melt-quenched amorphous Ti45Zr45C10 / ML-r2SCAN (remark: a learned potential made the glass) / density ρ: 5.60 g/cm³
glassy (P2O5)0.312(HfO2)0.468(Ta2O5)0.106(TiO2)0.113 / ML-r2SCAN+rVV10 (remark: a learned potential made the glass) / density ρ: 5.21 g/cm³
glassy (Y2O3)0.75(Ta2O5)0.25 / ML-r2SCAN+rVV10 (remark: a learned potential made the glass) / density ρ: 6.15 g/cm³
glassy (ZnO)0.7(SrO)0.22(SnO2)0.08 / ML-r2SCAN+rVV10 (remark: a learned potential made the glass) / density ρ: 5.41 g/cm³
amorphous La2O3-HfO2 (molar ratio 63.9:36.1) / ML-r2SCAN+rVV10 (remark: a learned potential made the glass) / density ρ: 6.89 g/cm³
amorphous Ir59Ti26Al15 oxide / ML-r2SCAN+rVV10 (remark: a learned potential made the glass) / density ρ: 6.85 g/cm³
glassy (ZnO)0.503(Ta2O5)0.227(ZrO2)0.27 / ML-r2SCAN+rVV10 (remark: a learned potential made the glass) / density ρ: 6.76 g/cm³
glassy (Al2O3)0.406(HfO2)0.438(La2O3)0.156 / ML-r2SCAN+rVV10 (remark: a learned potential made the glass) / density ρ: 5.88 g/cm³
glassy (Ta2O5)0.385(SiO2)0.296(ZnO)0.222(Nb2O5)0.096 / ML-r2SCAN+rVV10 (remark: a learned potential made the glass) / density ρ: 5.92 g/cm³
glassy Sr0.81Hf0.19O1.069N0.08 / ML-r2SCAN+rVV10 (remark: a learned potential made the glass) / density ρ: 5.34 g/cm³
glassy B0.5Si0.39Al0.11O0.795N0.6 / ML-r2SCAN+rVV10 (remark: a learned potential made the glass) / density ρ: 2.31 g/cm³
glassy (TeO2)0.76(SiO2)0.21(TiO2)0.03 / ML-r2SCAN+rVV10 (remark: a learned potential made the glass) / density ρ: 4.97 g/cm³
glassy (ZnO)0.525(Ga2O3)0.117(GeO2)0.201(WO3)0.156 / ML-r2SCAN+rVV10 (remark: a learned potential made the glass) / density ρ: 5.49 g/cm³
amorphous Zr68La23Zn9 oxide / ML-r2SCAN+rVV10 (remark: a learned potential made the glass) / density ρ: 5.71 g/cm³
glassy Ge12As15Se35S38 / ML-r2SCAN+rVV10 (remark: a learned potential made the glass) / density ρ: 3.45 g/cm³
glassy (ZrO2)0.56(WO3)0.44 / ML-r2SCAN+rVV10 (remark: a learned potential made the glass) / density ρ: 5.69 g/cm³
glassy (ZnO)0.592(In2O3)0.232(Ga2O3)0.176 / ML-r2SCAN+rVV10 (remark: a learned potential made the glass) / density ρ: 5.98 g/cm³
glassy Sb22Te67S11 / ML-r2SCAN+rVV10 (remark: a learned potential made the glass) / density ρ: 5.59 g/cm³
glassy Ag3Sb5Te23S69 / ML-r2SCAN+rVV10 (remark: a learned potential made the glass) / density ρ: 3.57 g/cm³
amorphous Sn52Zn26Hf22 oxide / ML-r2SCAN+rVV10 (remark: a learned potential made the glass) / density ρ: 7.10 g/cm³
glassy (Ta2O5)0.361(TiO2)0.639 / ML-r2SCAN+rVV10 (remark: a learned potential made the glass) / density ρ: 6.16 g/cm³
glassy As13Sb20B6Te61 / ML-r2SCAN+rVV10 (remark: a learned potential made the glass) / density ρ: 5.57 g/cm³
amorphous Sn53Ta24Ti23 oxide / ML-r2SCAN+rVV10 (remark: a learned potential made the glass) / density ρ: 6.44 g/cm³
melt-quenched amorphous Ti28Fe25Nb8B39 / ML-r2SCAN (remark: a learned potential made the glass) / density ρ: 5.96 g/cm³